These calculated values have been blurred a little, so none is exact.

Property: segregation energy with respect to a bulk site; system: the gallium impurity occupying silicon site 1 in plane 4, surrounded by 4 Si, at an amorphous Ti0.50Si0.50 contact on silicon (sample 3); approximate HSE06 with spin–orbit coupling value: about -1.18 eV.
Evaluating the rigid work of separation for PtTe2 monolayer contacted by Bi (0001) with approximate r²SCAN+rVV10 gives about 0.2 J/m².
Approximate DFT-r2SCAN | Si in place of Ge at the interface of GaAs on Ge(110) (1.46×10¹⁴ per cm²) | band offset shift (GaAs − Ge) | about 0.0 eV
The approximate DFT-HSE06 prediction for the E_mig for 3D diffusion of boron hopping between interstitial positions in diamond-cubic carbon (charge state +1) is 0.29 eV.
The valence-band offset (Ag3PS4 minus CaCN2) obtained with approximate r²SCAN+rVV10 with HSE06 band edges for rhombohedral CaCN2 (11-20) covered by orthorhombic Ag3PS4 (010) is about 0.87 eV.
In the approximate DFT-r2SCAN description of Se in Ru at 550 K, the strongest segregation energy is about -1.90 eV.
For the interface of InGaP (In content 75%) with InAlP (In content 75%), coherently strained to (001)-oriented GaAs, we find the approximate HSE06 with spin–orbit coupling valence-band offset (In0.75Ga0.25P minus In0.75Al0.25P) to be 0.07 eV.
For reference, the approximate DFT-HSE06 binding energy of the complex (positive means attraction) for neutral defects for copper incorporated on the zinc sublattice paired with a zinc vacancy in zinc(II) oxide (ZnO) is about 0.2 eV.
Note on antimony hopping between interstitial positions in cadmium telluride (CdTe) (charge state +3): E_mig for 3D diffusion with approximate DFT-r2SCAN is about 0.5 eV.
If approximate DFT-r2SCAN is used for palladium containing dissolved mercury at 450 kelvin, the resulting segregation free energy at grain boundaries (ΔF_seg) is about -0.29 eV.
At the approximate DFT-r2SCAN level, the ΔE_seg (bulk Si → interface) for Sb incorporated on Ge or Si sites at the boundary between the Ge layer and the underlying Si(001) (1.69×10¹⁴/cm²) is 0.03 eV.
